1. LaAl0.5Lu0.5O3/YInO3 on SrHfO3(001): an ML model of a dielectric-dependent hybrid + spin-orbit coupling (remark: this method failed a lab check) electron barrier from the first layer into the second -1.84 eV